cubic CeMn₃Cr₄O₁₂ (#204) was studied in ML-r²SCAN+U, where its min(E_non-FM) − EFM equals -14 meV per magnetic atom.

Within ML-r²SCAN+rVV10, trigonal Os₂VSi (#164) is found to have a min(E_non-FM) − EFM of -5 meV per magnetic atom.

V2F7 (Pbcn) was studied in ML-DFT-r2SCAN, where its min(E_non-FM) − EFM equals -2 meV per magnetic atom.

Cs3Ba2NpO6 (C2/m) was studied in ML-DFT-r2SCAN, where its min(E_non-FM) − EFM equals 0 meV per magnetic atom.

monoclinic Cs₂Rb₂Mn₁₅S₂₁ (#12) was studied in ML-DFT-r2SCAN, where its min(E_non-FM) − EFM equals -56 meV per magnetic atom.

rhombohedral ZrSc₂Zn₂Ni (#166) was studied in ML-DFT-r2SCAN, where its min(E_non-FM) − EFM equals 0 meV per magnetic atom.

rhombohedral La₃Ti₈Co₂₀Sn (#160) was studied in ML-DFT-r2SCAN, where its min(E_non-FM) − EFM equals 4 meV per magnetic atom.

tetragonal Ca₃FeGeHf₂SiO₁₂ (#122) was studied in ML-r²SCAN+U, where its min(E_non-FM) − EFM equals 0 meV per magnetic atom.

monoclinic Fe₃CoSb₄ (#10) was studied in ML-DFT-r2SCAN, where its min(E_non-FM) − EFM equals -28 meV per magnetic atom.

Within ML-DFT-r2SCAN, MgZr4Ir5 (P4/mmm) is found to have a min(E_non-FM) − EFM of -1 meV per magnetic atom.

Within ML-r²SCAN+rVV10, tetragonal Na₄SrTa₂CrH₁₂ (#123) is found to have a min(E_non-FM) − EFM of 0 meV per magnetic atom.

Within ML-HSEsol, Mn4U2O9 (C2/c) is found to have a min(E_non-FM) − EFM of -26 meV per magnetic atom.